{"compound": "amorphous Nb26.3Ta2.3O71.4", "method": "ML-r2SCAN with HSE06's shift", "remark": "a learned potential made the glass; this method failed a lab check", "estimated Tauc bandgap Eg [eV]": 4.1}
{"compound": "amorphous Ag28Pb7Se65", "method": "ML-r2SCAN with HSE06's shift", "remark": "a learned potential made the glass; this method failed a lab check", "estimated Tauc bandgap Eg [eV]": 0.8}
{"compound": "amorphous Hf15.3Lu13.9Si6.4O64.3", "method": "ML-r2SCAN with HSE06's shift", "remark": "a learned potential made the glass; this method failed a lab check", "estimated Tauc bandgap Eg [eV]": 5.7}
{"compound": "amorphous Si80La17Y3 oxynitride with 39% N", "method": "ML-r2SCAN with HSE06's shift", "remark": "a learned potential made the glass; this method failed a lab check", "estimated Tauc bandgap Eg [eV]": 5.0}
{"compound": "amorphous SbTeSe (atomic ratio Sb:Te:Se = 39:4:57)", "method": "ML-r2SCAN with HSE06's shift", "remark": "a learned potential made the glass; this method failed a lab check", "estimated Tauc bandgap Eg [eV]": 1.3}
{"compound": "amorphous Y10.8Nb10.4Al9.3B5.4O64.2", "method": "ML-r2SCAN with HSE06's shift", "remark": "a learned potential made the glass; this method failed a lab check", "estimated Tauc bandgap Eg [eV]": 4.5}
{"compound": "amorphous Si–Al–Zr–O–N (22.4 at.% Si, 10.4 at.% Al, 7.2 at.% Zr, 30 at.% O and 30 at.% N)", "method": "ML-r2SCAN with HSE06's shift", "remark": "a learned potential made the glass; this method failed a lab check", "estimated Tauc bandgap Eg [eV]": 3.8}
{"compound": "amorphous InTeSe (atomic ratio In:Te:Se = 7:20:73)", "method": "ML-r2SCAN with HSE06's shift", "remark": "a learned potential made the glass; this method failed a lab check", "estimated Tauc bandgap Eg [eV]": 1.0}
{"compound": "amorphous Si22.4B10.7Al2.5O64.5", "method": "ML-r2SCAN with HSE06's shift", "remark": "a learned potential made the glass; this method failed a lab check", "estimated Tauc bandgap Eg [eV]": 7.9}
{"compound": "Sn9In glass", "method": "ML-r2SCAN with HSE06's shift", "remark": "a learned potential made the glass; this method failed a lab check", "estimated Tauc bandgap Eg [eV]": 0.4}
{"compound": "non-crystalline tin hafnium zinc oxide (Hf/(Sn+Hf+Zn) = 0.38, Zn/(Sn+Hf+Zn) = 0.13)", "method": "ML-r2SCAN with HSE06's shift", "remark": "a learned potential made the glass; this method failed a lab check", "estimated Tauc bandgap Eg [eV]": 3.3}
{"compound": "InGe glass (atomic ratio In:Ge = 76:24)", "method": "ML-r2SCAN with HSE06's shift", "remark": "a learned potential made the glass; this method failed a lab check", "estimated Tauc bandgap Eg [eV]": 0.6}
{"compound": "amorphous YAsTe (atomic ratio Y:As:Te = 14:13:73)", "method": "ML-r2SCAN with HSE06's shift", "remark": "a learned potential made the glass; this method failed a lab check", "estimated Tauc bandgap Eg [eV]": 0.8}
{"compound": "amorphous Al–Si–La–O–N (20.8 at.% Al, 11.7 at.% Si, 10.8 at.% La, 28.3 at.% O and 28.3 at.% N)", "method": "ML-r2SCAN with HSE06's shift", "remark": "a learned potential made the glass; this method failed a lab check", "estimated Tauc bandgap Eg [eV]": 4.3}
{"compound": "amorphous Y–B–Zr–O–N (15.5 at.% Y, 13.7 at.% B, 13.7 at.% Zr, 28.5 at.% O and 28.5 at.% N)", "method": "ML-r2SCAN with HSE06's shift", "remark": "a learned potential made the glass; this method failed a lab check", "estimated Tauc bandgap Eg [eV]": 3.4}
{"compound": "amorphous Si74Fe26 oxide", "method": "ML-r2SCAN with HSE06's shift", "remark": "a learned potential made the glass; this method failed a lab check", "estimated Tauc bandgap Eg [eV]": 4.9}